Estimated by a model fitted to DFT

At the ML-HSE06 level, carbon-vacancy-assisted migration of carbon-site sodium in 3C-SiC (charge state +1) shows a migration barrier of 5.44 eV.

At the ML-predicted HSE06 level, the Mo(Al)-Ca(Al) associate in alpha-Al2O3 (#167) (remark: shallow levels aren't counted) shows a transition level above valence band (0/-1) of 4.83 eV.